Formula  Functional  Remark  Work of interfacial separation per unit area [J m-2]
Rh(111) bonded to B-terminated TaB$_2$(0001)  ML-r2SCAN+rVV10  this method failed a lab check  4.50
Ni(111) bonded to B-terminated W$_2$B(001)  ML-r2SCAN+rVV10  this method failed a lab check  4.68
CoAl(110) bonded to MoO$_2$(100)  ML-r2SCAN+rVV10  this method failed a lab check  1.94
CoAl(110) bonded to MgGa$_2$O$_4$(001)  ML-r2SCAN+rVV10  this method failed a lab check  0.93